Properties predicted by machine learning for known or invented materials.

Cu₂MnS₃ (space group Cmc2₁, no. 36); ML-rev-vdW-DF2; volume per atom 18 Å3/atom
Li₂MgSiSe₃S (space group Cm, no. 8), calculated at 300 K; ML-r2SCAN; lattice thermal conductivity of a polycrystal with 100 nm grains 3.1 W/m·K
La₂HgTiO₆ (space group P2₁/c, no. 14); ML-r2SCAN; predicted band gap volume deformation potential -0.8 eV
Rb₂Sr₁₅H₃₂ (space group C2/m, no. 12); ML-HSE06; predicted minimum vertical gap between the valence and conduction bands 3.8 eV